Estimates for ideal, clean interfaces

I41/amd Sn(101)/P42/mnm MgTa2O6(101) stack
functional: ML-r2SCAN+rVV10
remark: this method failed a lab check: work of separation
work of separation: 0.53 J/m2

C2/m CoGe(100)/Pm-3m TiIr3(100) stack
functional: ML-r2SCAN+rVV10
work of separation: 4.17 J/m2

I4/mmm NbGa3(101)/I4/mmm Ba2ZrO4(001) stack
functional: ML-r2SCAN+rVV10
remark: this method failed a lab check: work of separation
work of separation: 0.93 J/m2

P4/mmm NbRu(101)/P63/mmc TaS2(0001) stack
functional: ML-r2SCAN+rVV10
work of separation: 2.47 J/m2

Fd-3m LuIr2(100) on P4/mmm TaRu(110)
functional: ML-r2SCAN+rVV10
work of separation: 4.93 J/m2

P63/mcm Ti5Si3(10-11)/P63/mmc SrCuAs(11-20) stack
functional: ML-r2SCAN+rVV10
remark: this method failed a lab check: work of separation
work of separation: 1.86 J/m2

Pm-3m TmAu(111)/P63/mmc Pt2B(0001) stack
functional: ML-r2SCAN+rVV10
work of separation: 3.6 J/m2

Pbam Ru5Si3(110)/R-3m NaInSe2(01-12) stack
functional: ML-r2SCAN+rVV10
remark: this method failed a lab check: work of separation
work of separation: 1.47 J/m2